Properties predicted by machine learning for real and hypothetical materials (not first-principles results).

Calculations on the rock-salt InTe(100)/rhombohedral RbLaSe2(10-14) contact with ML-r2SCAN+rVV10 with HSE06 band edges (remark: this method failed a lab check) yield an electron barrier of 1.39 eV.
With ML-r2SCAN+rVV10 with HSE06 band edges, we obtain for the fcc Au(110)/monoclinic ZrS3(001) contact (remark: this method failed a lab check) an electron barrier of 0.19 eV.
Calculations on the orthorhombic SrRuO3(010)/orthorhombic LaYO3(100) contact with ML-r2SCAN+rVV10 with HSE06 band edges (remark: this method failed a lab check) yield an electron barrier of 3.90 eV.
Calculations on Im-3m Fe(110) on Pmc21 AlGaN2(100) [wurtzite (11-20)] with ML-r2SCAN+rVV10 with HSE06 band edges (remark: this method failed a lab check) yield an electron barrier of 1.79 eV.
With ML-r2SCAN+rVV10 with HSE06 band edges, we obtain for the cubic RuAl(100)/rhombohedral NaLuS2(10-14) contact (remark: this method failed a lab check) an electron barrier of 0.94 eV.
With ML-r2SCAN+rVV10 with HSE06 band edges, we obtain for the hexagonal Tc(10-11)/c-BN(110) contact (remark: this method failed a lab check) an electron barrier of 3.14 eV.
With ML-r2SCAN+rVV10 with HSE06 band edges, we obtain for the cubic ScPt3(110)/tetragonal Ba2CaWO6(112) contact (remark: this method failed a lab check) an electron barrier of 0.88 eV.
Calculations on P-3m1 PtSe2(0001) on P-3m1 CaMg2Bi2(0001) with ML-r2SCAN+rVV10 with HSE06 band edges (remark: this method failed a lab check) yield an electron barrier of 1.17 eV.
Calculations on the hexagonal Pr(0001)/rhombohedral NiCl2(0001) contact with ML-r2SCAN+rVV10 with HSE06 band edges (remark: this method failed a lab check; 4f levels left out) yield an electron barrier of 1.15 eV.
Calculations on the hexagonal VB2(10-11)/rhombohedral InGaZnO4(11-20) contact with ML-r2SCAN+rVV10 with HSE06 band edges (remark: this method failed a lab check) yield an electron barrier of 0.03 eV.
With ML-r2SCAN+rVV10 with HSE06 band edges, we obtain for the cubic VN(100)/cubic SiC2N4(111) contact (remark: this method failed a lab check) an electron barrier of 2.78 eV.
Calculations on the cubic Ti2C(100)/cubic ZnS(110) contact with ML-r2SCAN+rVV10 with HSE06 band edges (remark: this method failed a lab check) yield an electron barrier of 1.06 eV.
With ML-r2SCAN+rVV10 with HSE06 band edges, we obtain for the cubic LaRh2(111)/antifluorite Li2O(111) contact (remark: this method failed a lab check) an electron barrier of 2.59 eV.
With ML-r2SCAN+rVV10 with HSE06 band edges, we obtain for the cubic Pd3Sn(111)/triclinic Te3SeO8(001) contact (remark: this method failed a lab check) an electron barrier of 1.29 eV.
Calculations on the cubic CoSi(100)/perovskite YScO3(001) contact with ML-r2SCAN+rVV10 with HSE06 band edges (remark: this method failed a lab check) yield an electron barrier of 2.92 eV.
Calculations on the hexagonal Re(10-10)/cubic AgBr(100) contact with ML-r2SCAN+rVV10 with HSE06 band edges (remark: this method failed a lab check) yield an electron barrier of 0.86 eV.